cubic NaPrTe$_2$ (Fd$\bar{3}$m, cubic); ML-DD-r2SCANH (remark: 4f levels left out); excess of the least direct gap over the band gap by DD-r2SCANH: 0.008 eV